Estimates, from a fitted model

For each compound: ML-estimated Debye θ [K]; ML-estimated bulk modulus [GPa]; ML-estimated energy of formation [eV per atom]; ML-estimated atomic volume [Å³ per atom]; ML-estimated highest phonon frequency [cm⁻¹]
PdSTe: 216 60 -0.29 21 320
KIrAs3: 232 48.9 -0.45 23 280
SrMnGe0.8Pb0.2: 246 47.2 -0.47 25 240
ZrYTa: 216 81 -0.04 24 180
Ca3Pd20As6: 238 125 -0.58 16.3 250
Nb20.4Rh0.15Ir5.55Ge3.9: 361 231 -0.43 16.7 300
MnSb3TePSe6: 174 31.0 -0.28 27 340
V3AlBBr: 468 131 -0.62 14.0 670